All values below are estimates from a machine-learned model of what the named method would give, not calculations or measurements. Some random noise has been added.

The value we adopt for the surrogate DFT (r2SCAN) segregation energy per atom (most stable interface position minus a position inside the semiconductor) of a single hydrogen interstitial where PtGe<sub>2</sub> meets Ge(111) (remark: an idealized interface) is -1.2 eV.
The short answer is that the surrogate DFT (r2SCAN) solute segregation energy (energy with the dopant at its preferred interface site less that with it in the semiconductor) for an interstitial carbon atom at the interface that Si(110) forms with HfGa<sub>3</sub> (relaxed from COD 1522705) (remark: an idealized interface) is -2.42 eV.
For a system consisting of the Ga<sub>2</sub>O<sub>3</sub>/Si(001) heterointerface hosting substitutional gallium on the Si site (remark: an idealized interface; a learned potential made the glass), the surrogate DFT (r2SCAN) segregation energy (negative when the best interface site is more stable than a site inside the semiconductor) is -0.12 eV.
We report the surrogate DFT (r2SCAN) segregation energy (best interface site versus semiconductor bulk, negative values favour pile-up) for the chromium interstitial at the interface of Ag<sub>3</sub>Sn (relaxed from COD 9011118) on Ge(001) (remark: an idealized interface) as about -1.3 eV.
